At the ML-DFT-r2SCAN level, SiO₂/HfO₂ (amorphous, oxide dipole layer with Ag/W = 50/50) (remark: a learned potential made the glass; this method failed a lab check; the HfO2 is largely crystalline) shows a threshold voltage shift ΔVth of -0.679 V.